Estimates for ideal, clean interfaces

* Al(110) [Fm-3m] on SrHg(110) [Pm-3m]: estimated r²SCAN+rVV10 work per unit area to separate the interface into two free surfaces 1.74 J/m²
* Pb(111) [Fm-3m] on HfIr3(111) [Pm-3m]: estimated r²SCAN+rVV10 work per unit area to separate the interface into two free surfaces 2.58 J/m²
* Ru(0001) [P63/mmc] on Ta2C(10-10) [P-3m1]: estimated r²SCAN+rVV10 work per unit area to separate the interface into two free surfaces 5.92 J/m²
* NiSi(111) [Pnma] on CoGa3(100) [P42/mnm]: estimated r²SCAN+rVV10 work per unit area to separate the interface into two free surfaces 2.79 J/m²
* I4/m Nb5Se4(100) on P42/mnm MoO2(001): estimated r²SCAN+rVV10 work per unit area to separate the interface into two free surfaces 0.58 J/m²
* TiIr3(100) [Pm-3m] on Sm2O2Se(01-11) [P-3m1]: estimated r²SCAN+rVV10 (remark: this method failed a lab check: work of separation) work per unit area to separate the interface into two free surfaces 2.27 J/m²
* HfW2(111) [Fd-3m] on Mo(111) [Im-3m]: estimated r²SCAN+rVV10 work per unit area to separate the interface into two free surfaces 5.34 J/m²
* Rb2HgO2(001) [I4/mmm] on MgGeP2(001) [I-42d]: estimated r²SCAN+rVV10 work per unit area to separate the interface into two free surfaces 0.45 J/m²
* Fm-3m HfC(100) on I-43d Y2C3(110): estimated r²SCAN+rVV10 work per unit area to separate the interface into two free surfaces 2.13 J/m²
* TiTc(100) [Pm-3m] on SnSe(100) [Pnma]: estimated r²SCAN+rVV10 (remark: this method failed a lab check: work of separation) work per unit area to separate the interface into two free surfaces 2.53 J/m²
* Cu3Sn(021) [Pmmn] on Pd7Se4(110) [P21212]: estimated r²SCAN+rVV10 work per unit area to separate the interface into two free surfaces 2.16 J/m²
* Mo2C(010) [Pbcn] on YRh2(110) [Fd-3m]: estimated r²SCAN+rVV10 work per unit area to separate the interface into two free surfaces 4.08 J/m²